Machine-learning estimates for real and hypothetical materials.

Within ML-r²SCAN, the CuMoO2 (10-14) surface (No. 166) is found to have a work function Φ of 4.09 eV.
Within ML-r²SCAN, the Ga5Al (113) surface (No. 11) is found to have a work function Φ of 4.19 eV.
Within ML-r²SCAN, the Er2Hf3Si4 (100) surface (No. 14) is found to have a work function Φ of 4.64 eV.
the YPt3Ga2 (11-21) surface (No. 191) was studied in ML-r²SCAN, where its work function Φ equals 4.44 eV.